YCo2AlGe in I4mm
functional: ML-r²SCAN
absorption of a small sphere in water (400 to 700 nm): 19.3 μm²/μm³

In4Ge3O12 in P-1, N incorporated on the O sublattice (NO), in the growth that favours it most
functional: ML-r2SCAN with HSE06 band edges
remark: further charges may be stable
formation energy with Fermi level at valence band top (charge 0): 2.94 eV

Sr2CuTeO6 in P-1, at 300 K
functional: ML-r²SCAN
lattice thermal conductivity: 1.91 W/(m K)

BaRhGa3 in Imma
functional: ML-r²SCAN
cohesive energy: 3.82 eV/atom

Rb2SrPa2S7 in I4/mmm
functional: ML-r2SCAN with spin–orbit coupling
valence spin splitting: 0.00 meV

HfSn2O4 in P42/mbc
functional: ML-PBEsol
magnetic moment: 0.000 μB/atom

La2HfN2O2 in I4/mmm
functional: ML-r²SCAN
total infrared intensity: 12428 km/mol

GaPO4 in Cmmm
functional: ML-DD-r2SCANH with spin-orbit coupling
excess of the least direct gap over the band gap by DD-r2SCANH: 0.026 eV